| compound | symmetry | case | theory | remark | result |
|---|---|---|---|---|---|
| Gd₄Zr₃O₁₂ | P1̄ | - | ML-HSE06 hybrid DFT | - | high-frequency dielectric constant 4.08 |
| Ge(SnF₄)₂ | C2 | - | ML-r²SCAN+rVV10 | - | effective mass of electrons 1.21 mₑ |
| Sr2SiNi2Sb | P21/m | (100) surface | ML-r2SCAN meta-GGA | - | surface energy per unit area 0.61 J/m^2 |
| TiN(001) on HfO₂(111) (baddeleyite type) | - | - | ML-r²SCAN+rVV10 with HSE06 band edges | - | Schottky barrier to the conduction band 1.05 eV |
| amorphous Pb42Mg40Sn14Si4 oxide | - | - | ML-r²SCAN+rVV10 | a learned potential made the glass | Young's modulus 58 GPa |
| bilayer RhBr3 | - | - | ML-r²SCAN+rVV10 | this method failed a lab check | interlayer separation energy 0.227 J/m^2 |
| Sc₈IrIn₂ | Immm | - | ML-r2SCAN meta-GGA | - | ΔEf -0.44 eV per atom |
| glassy 63.5Al₂O₃·28.8La₂O₃·7.7SiO₂ | - | - | ML-r2SCAN meta-GGA | a learned potential made the glass | εs 13.3 |